| crystal | symmetry | method | result |
|---|---|---|---|
| Sc6AlSn | P4/mmm, #123 | ML-DFT-r2SCAN | Drude plasma frequency 2.80 eV |
| Y6Si5Au | C2/m | ML-DFT-r2SCAN | Drude plasma frequency 2.25 eV |
| SrCaB8Os6 | P1 | ML-DFT-r2SCAN | Drude plasma frequency 1.69 eV |
| YSb2 | P6/mmm, #191 | ML-r²SCAN, from the Fermi surface | directionally averaged Drude plasma energy 5.62 eV |
| BiCoNbO6 | P-31c, #163 | ML-r²SCAN+U | Drude plasma frequency 1.85 eV |
| Hf3WC4 | C2/m | ML-DFT-r2SCAN | Drude plasma frequency 4.09 eV |
| HfZr2Ni2Au2As4 | Pm | ML-DFT-r2SCAN | Drude plasma frequency 1.87 eV |
| MgSc3Ti7Ga36Ni7 | P4/mmm, #123 | ML-DFT-r2SCAN | Drude plasma frequency 2.91 eV |
| Y5Te4Se | P1, #1 | ML-r²SCAN+rVV10 | Drude plasma frequency 2.49 eV |
| SrIrGaMg3 | Pmma, #51 | ML-DFT-r2SCAN | Drude plasma frequency 3.71 eV |
| Y2Ir2In3 | C2/m, #12 | ML-DFT-r2SCAN | Drude plasma frequency 3.83 eV |
| Hf4AgIn3 | I4/mmm, #139 | ML-DFT-r2SCAN | Drude plasma frequency 3.93 eV |
| VZnPt2 | Pmmn, #59 | ML-DFT-r2SCAN | Drude plasma frequency 3.32 eV |
| La3Cs4Ga2 | C2/m | ML-DFT-r2SCAN | Drude plasma frequency 1.48 eV |
| Mn2Ga3Fe6Pd3 | Pmn21 | ML-DFT-r2SCAN | Drude plasma frequency 4.13 eV |
| InTh4S8 | R-3m | ML-DFT-r2SCAN | Drude plasma frequency 1.32 eV |
| MgNiGe | Pnma | ML-DFT-r2SCAN | Drude plasma frequency 4.67 eV |
| Sr8Ca9Sb12Pt10 | Ima2, #46 | ML-DFT-r2SCAN | Drude plasma frequency 1.80 eV |
| Mg6AgIn5 | Cmmm, #65 | ML-DFT-r2SCAN | Drude plasma frequency 7.96 eV |
| Pt8Al | I4/mmm, #139 | ML-DFT-r2SCAN | Drude plasma frequency 6.08 eV |
| Sr2MgPd3Sn4 | P4/mmm, #123 | ML-DFT-r2SCAN | Drude plasma frequency 4.89 eV |
| Ho2NiPdZn | Immm, #71 | ML-DFT-r2SCAN | Drude plasma frequency 3.95 eV |
| Cs3Pu2Zr4InS7 | P2/m | ML-r²SCAN+rVV10 | Drude plasma frequency 1.50 eV |
| Li2Y3Ge3 | Cmcm, #63 | ML-DFT-r2SCAN | Drude plasma frequency 1.84 eV |
| MoPd12Ga3 | P4/mmm, #123 | ML-DFT-r2SCAN | Drude plasma frequency 2.79 eV |
| Y6Ru5Ga | Immm | ML-DFT-r2SCAN | Drude plasma frequency 4.27 eV |
| Ca2Rh5PdY2 | Fm-3m | ML-DFT-r2SCAN | Drude plasma frequency 4.24 eV |
| Hf2TiIr3Zn3 | Cmcm, #63 | ML-DFT-r2SCAN | Drude plasma frequency 3.45 eV |
| Y4Ga12Sn | Im-3m | ML-DFT-r2SCAN | intraband plasma energy at the r2SCAN level 4.52 eV |
| ZrPd5P | Fm-3m, #225 | ML-DFT-r2SCAN | Drude plasma frequency 3.19 eV |
| Mg2Cu5Si3 | Ibam, #72 | ML-DFT-r2SCAN | Drude plasma frequency 4.72 eV |
| Sc3Ag2Ir5Rh6 | P4/mmm, #123 | ML-DFT-r2SCAN | Drude plasma frequency 4.61 eV |